# A fitted model's guesses for known or invented materials (not calculations)

In₂HfF₆ (space group #12) | ML-r2SCAN | band gap E_g neglecting spin-orbit coupling (r2SCAN) 2.69 eV
Ti₄SiSn₂ (space group #140) | ML-r2SCAN | largest principal value of ω_p 2.82 eV